Machine-learning estimates for known or invented materials

Cs2TlCd2F7 [I4/mmm], (116) surface by ML-r2SCAN+D4 -> surface energy 0.4 J/m2
a-Ge<sub>35</sub>Te<sub>38</sub>Se<sub>27</sub> by ML-r2SCAN+rVV10 (remark: a learned potential made the glass) -> formation energy 0.0 eV/atom
Sb (0001)/A-type sesquioxide-type La<sub>2</sub>O<sub>3</sub> (0001) interface by ML-r2SCAN+rVV10 with HSE06 band edges -> electron barrier 3.1 eV
EuRu4P12 [Im-3, cubic] by ML-DFT-r2SCAN -> bulk modulus 167 GPa
NaLuS<sub>2</sub> (10-14) (R-3m) covered by LiC (101) (Immm), coincidence cell 2 by ML-r2SCAN+rVV10 with HSE06 band edges -> valence offset (film less substrate) -1.6 eV
Ag<sub>3</sub>Pt<sub>12</sub>Ge [No. 123] by ML-DFT-r2SCAN -> predicted band gap 0.0 eV
Cmcm Al2TiO5(010) on P3121 GeO2(10-10) by ML-r2SCAN+rVV10 with HSE06 band edges -> valence offset (film less substrate) 0.9 eV
RuAl (110)/ilmenite-type MgTiO<sub>3</sub> (0001) interface by ML-r2SCAN+rVV10 with HSE06 band edges -> electron barrier 1.5 eV
BiYS3 [P21/m], Sc on Y's site, in the growth that favours it most by ML-r2SCAN+rVV10 with HSE06 band edges (remark: further charges may be stable) -> formation energy with Fermi level in mid gap 0.1 eV
ZnSiAsP [No. 24], zinc-site copper (CuZn), growth conditions giving the lowest defect formation energy by ML-r2SCAN with HSE06 band edges (remark: further charges may be stable) -> formation energy with Fermi level in mid gap 0.2 eV
La2Si2O7 [P21/m] by ML-DFT-r2SCAN -> predicted band gap 5.5 eV
amorphous 69Ta<sub>2</sub>O<sub>5</sub>-22La<sub>2</sub>O<sub>3</sub>-9B<sub>2</sub>O<sub>3</sub> (mol%) by ML-DFT-r2SCAN (remark: a learned potential made the glass) -> static dielectric constant 18